Estimated by a model fitted to DFT

crystal & method & work of separation per unit area [J/m^2] \\
\hline
Immm Nb3B4(001) on P-62m Pd2Si(11-21) & surrogate r2SCAN+rVV10 & 3.75 \\
hexagonal Dy (10-10)/η′-Cu$_{6}$Sn$_{5}$ (001) stack & surrogate r2SCAN+rVV10 & 2.88 \\